Estimates for ideal, clean interfaces

{"compound": "Fm-3m ZrB12(111) on P63/mmc Ti3SiC2(0001)", "method": "ML-r2SCAN+rVV10", "interfacial work of separation [J m⁻²]": 8.18}